Estimates for ideal, clean interfaces

| Crystal | Theory | Work of separation W_sep [J m-2] |
|---|---|---|
| cubic Fe₃Al(110) on cubic Mo(100) | ML-r2SCAN+rVV10 | 4.4 |